Surrogate-model predictions

Within surrogate r²SCAN+rVV10, P6422 TaSi2(0001) on Fm-3m RbH(100) (remark: this method failed a lab check: work of separation) is found to have a work of separation of 1.2 J/m².
Fm-3m PbTe(100) on I-42m NiSi3P4(100) was studied in surrogate r²SCAN+rVV10, where its work of separation equals 0.5 J/m².